Machine-learning estimates, not calculations

Task: estimate the surrogate r2SCAN+rVV10 result for Pm-3m KTaO3(110) on Fm-3m CaS(100).
Answer: work of separation 0.81 J/m²

Task: estimate the surrogate r2SCAN+rVV10 result for Pnnm FeAs2(010) on Pbca HfO2(011).
Answer: work of separation 0.67 J/m²

Task: estimate the surrogate r2SCAN+rVV10 result for TaNi3(010) on a DyH2(110) substrate.
Answer: work of separation 2.92 J/m²

Q: What does surrogate r2SCAN+rVV10 give for scheelite-structured LiYF4(112) with a Cu3Au(111) overlayer (remark: this method failed a lab check: a work of adhesion's change between two substrates)?
A: The work of separation is 0.42 J/m².

Task: estimate the surrogate r2SCAN+rVV10 result for Ir(001) on HfO2(111) (baddeleyite structure) (remark: this method failed a lab check: a work of adhesion's change between two substrates).
Answer: work of separation 1.55 J/m²

Task: estimate the surrogate r2SCAN+rVV10 result for Cu(111) on a Ti3AlN(100) substrate.
Answer: work of separation 3.14 J/m²

Q: What does surrogate r2SCAN+rVV10 give for zinc-blende BN(110) on a t-ZrO2(101) substrate?
A: The work of separation is 1.37 J/m².

Q: What does surrogate r2SCAN+rVV10 give for Pm-3m ScPt3(111) on Fm-3m Co2MnAl(100)?
A: The work of separation is 4.3 J/m².

Task: estimate the surrogate r2SCAN+rVV10 result for Ta(110) on a KTbS2(0001) substrate (remark: this method failed a lab check: work of separation).
Answer: work of separation 0.33 J/m²

Q: What does surrogate r2SCAN+rVV10 give for Pt(100) on a Gd2Ti2O7(100) substrate (remark: this method failed a lab check: work of separation)?
A: The work of separation is 1.27 J/m².

Q: What does surrogate r2SCAN+rVV10 give for Fm-3m Au(110) on P-4m2 Ga2AsP(112) [zincblende (110)] (remark: this method failed a lab check: work of separation)?
A: The work of separation is 1.43 J/m².

Q: What does surrogate r2SCAN+rVV10 give for ZrS(001) on a Ti5Si3(10-10) substrate?
A: The work of separation is 2.42 J/m².